Estimates, from a fitted model

Columns: ML-estimated thermal conductivity [W m⁻¹ K⁻¹]; ML-estimated highest zone-centre phonon frequency [cm⁻¹]; ML-estimated volume per atom [Å³]; ML-estimated linear coefficient of thermal expansion [10⁻⁶/K]
Bi₂Cs₃F₃I₆ = 0.258 300 37.9 33.1
Au₂O₁₃Sc₄Te₂ = 4.31 780 12.53 5.1
chalcopyrite CdSb₂Sn = 3.48 190 33.9 5.7
Ca5Al2P6 = 2.36 430 22.4 12.5
Zr₀.₄Ti₀.₆CoSb = 13.0 270 17.64 8.8
Sc6NiSb2 = 4.46 260 21.6 13.1
AuF₂H₄NNi₂O₃ = 1.38 2700 10.20 19.4
Na5ZnHO4 = 2.60 1400 13.30 21.5
BiCl₂PbS = 0.54 300 26.7 19.2
Cl₆Se = 1.25 460 27.6 36.0
OsTl₂ = 10.1 160 21.7 15.0
Ag₉KO₅ = 1.08 540 17.43 14.1
FeSiN₂Yb₀.₀₁₂Eu₀.₀₀₈O₀.₀₃ = 14.6 980 10.78 5.7
Cd₂Ge₀.₁Si₀.₉ = 3.70 250 22.0 17.2
Sr3CuSb3 = 1.23 180 31.5 16.3
SbHO2 = 2.35 2000 13.56 18.5
monoclinic NdO₈RbS₂ [C2/c] = 1.80 1200 13.82 18.7
AsCe₂Gd₃O₁₁ = 3.09 750 13.81 8.6
Pr₅Sb₂Si₂ = 2.05 270 28.5 11.9